Surrogate-model predictions

Pmc21 AlGaN2(100) [wurtzite (11-20)] on Aem2 Bi2TeO5(100) by surrogate r2SCAN+rVV10 => ideal work of separation (W_sep) 1.1 J m⁻²
thulium(10-11) (P63/mmc) on top of Pt6Si5(001) (P21/m) by surrogate r2SCAN+rVV10 => ideal work of separation (W_sep) 4.3 J m⁻²
I4/mcm Ir3Si(101) on Fd-3m LuRh2(111) by surrogate r2SCAN+rVV10 => ideal work of separation (W_sep) 4.8 J m⁻²
germanium dioxide (100) (P42/mnm) on top of lead sulfide (110) (Fm-3m) by surrogate r2SCAN+rVV10 => ideal work of separation (W_sep) 0.7 J m⁻²
hafnium(10-11) (P63/mmc) on top of protactinium(101) (I4/mmm) by surrogate r2SCAN+rVV10 => ideal work of separation (W_sep) 3.6 J m⁻²
magnesium(0001) (P63/mmc) on top of uranyl fluoride (0001) (R-3m) by surrogate r2SCAN+rVV10 (remark: this method failed a lab check: work of separation) => ideal work of separation (W_sep) 1.1 J m⁻²
P63/mmc Ti2InN(10-10) on Pnma Rb2ZnCl4(011) by surrogate r2SCAN+rVV10 (remark: this method failed a lab check: work of separation) => ideal work of separation (W_sep) 0.5 J m⁻²
Ca4Bi2O(001) (I4/mmm) on top of thorium disulfide (011) (Pnma) by surrogate r2SCAN+rVV10 => ideal work of separation (W_sep) 0.7 J m⁻²
Hf5Al3N(10-10) (P63/mcm) on top of TbMg(100) (Pm-3m) by surrogate r2SCAN+rVV10 => ideal work of separation (W_sep) 2.5 J m⁻²
cesium zirconium chloride (100) (Fm-3m) on top of indium oxide (100) (Ia-3) by surrogate r2SCAN+rVV10 => ideal work of separation (W_sep) 0.4 J m⁻²
manganese arsenide (10-10) (P63/mmc) on top of Ba3SnO(110) (Pm-3m) by surrogate r2SCAN+rVV10 => ideal work of separation (W_sep) 1 J m⁻²
titanium(10-10) (P63/mmc) on top of copper dialuminide (101) (I4/mcm) by surrogate r2SCAN+rVV10 => ideal work of separation (W_sep) 3.7 J m⁻²